crystal	method	remark	result
amorphous Nd0.6Hf0.4O1.7 on monolayer MoTe2	ML-r2SCAN with hybrid band edges	a learned potential made the glass; this method failed a lab check; 4f levels left out	CBO (Nd0.6Hf0.4O1.7 relative to MoTe2) 2.81 eV
a-B0.7Si0.3O1.65/MoSe2 monolayer insulator-semiconductor interface	ML-r2SCAN with hybrid band edges	a learned potential made the glass; this method failed a lab check	CBO (B0.7Si0.3O1.65 relative to MoSe2) 3.12 eV
a-Lu0.6Ti0.4O1.7/GaN insulator-semiconductor interface	ML-r2SCAN with hybrid band edges	a learned potential made the glass; this method failed a lab check	CBO (Lu0.6Ti0.4O1.7 relative to GaN) 1.17 eV
amorphous Ga0.6Al0.4O1.5 on SiGe	ML-r2SCAN with hybrid band edges	a learned potential made the glass; this method failed a lab check	CBO (Ga0.6Al0.4O1.5 relative to SiGe) 0.38 eV
amorphous Al0.7Ge0.3O1.65 on SiGe3	ML-r2SCAN with hybrid band edges	a learned potential made the glass; this method failed a lab check	CBO (Al0.7Ge0.3O1.65 relative to SiGe3) 1.70 eV
a-Hf0.7B0.3O1.85/4H-SiC insulator-semiconductor interface	ML-r2SCAN with hybrid band edges	a learned potential made the glass; this method failed a lab check	CBO (Hf0.7B0.3O1.85 relative to 4H-SiC) 1.25 eV
a-Mg0.8Si0.2O1.2/4H-SiC insulator-semiconductor interface	ML-r2SCAN with hybrid band edges	a learned potential made the glass; this method failed a lab check	CBO (Mg0.8Si0.2O1.2 relative to 4H-SiC) 0.67 eV
a-Si0.7Zr0.3O2/GaN insulator-semiconductor interface	ML-r2SCAN with hybrid band edges	a learned potential made the glass; this method failed a lab check	CBO (Si0.7Zr0.3O2 relative to GaN) 3.18 eV